Surrogate-model predictions

Formula; Theory; Work of separation (WoS) [J m-2]
Fe(100)/In(101) interface; ML-r2SCAN+rVV10; 2.68